Approximate values from a learned model for materials that may not exist (not calculations):

Ru4Ni6Ga16Zn [I4/mmm] by ML-r2SCAN => optical reflectivity R at 650 nm 53.5 %
Ga8NiCa2 [P4/mmm] by ML-r2SCAN => optical reflectivity R at 650 nm 73.4 %
Mn2Co2Al7 [C2/m] by ML-r2SCAN => optical reflectivity R at 650 nm 52.5 %
In2AgSc [Cmcm] by ML-r2SCAN => optical reflectivity R at 650 nm 56.8 %
Ga3Al3Ca14Si4 [Pm] by ML-r2SCAN => optical reflectivity R at 650 nm 50.2 %
Hg9Ni10Al2Ta30As13 [P-1] by ML-r2SCAN => optical reflectivity R at 650 nm 52.2 %
MnPd2S4 [P-4] by ML-r2SCAN => optical reflectivity R at 650 nm 39.5 %
Be4Cr [I4/mmm] by ML-r2SCAN => optical reflectivity R at 650 nm 50.3 %
Mg4Pd5Au [P4/mmm] by ML-r2SCAN => optical reflectivity R at 650 nm 66.0 %
Al13Ru [C2/m] by ML-r2SCAN => optical reflectivity R at 650 nm 76.8 %
Pt2Ir3Au2 [C2/m] by ML-r2SCAN => optical reflectivity R at 650 nm 75.1 %
CaCeMgPd [F-43m] by ML-r2SCAN => optical reflectivity R at 650 nm 52.3 %
MoErB4 [Pbam] by ML-r2SCAN => optical reflectivity R at 650 nm 45.7 %
CdMgSb10Se6 [P42/mcm] by ML-r2SCAN+rVV10 => optical reflectivity R at 650 nm 57.5 %
Ta4CuB [P4/mcc] by ML-r2SCAN => optical reflectivity R at 650 nm 57.1 %
Au3SrP [Cmcm] by ML-r2SCAN => optical reflectivity R at 650 nm 53.8 %